# A fitted model's guesses

CuNiCa (P6̄m2) by ML-r²SCAN → heat of formation -0.07 eV atom⁻¹